| Crystal | Theory | Remark | Ideal work of separation [J m⁻²] |
|---|---|---|---|
| rhombohedral Sb2Te3(0001)/cubic HgF2(110) | ML-r²SCAN+rVV10 | this method failed a lab check | 0.6 |
| CsCl-type HoRh(111)/hexagonal TaB2(10-11) | ML-r²SCAN+rVV10 | this method failed a lab check | 3.4 |
| cubic ThN(100)/ferroelectric orthorhombic HfO2(100) | ML-r²SCAN+rVV10 | this method failed a lab check | 2.0 |
| t-ZrO2(001)/monoclinic InTaO4(11-1) | ML-r²SCAN+rVV10 | this method failed a lab check | 2.3 |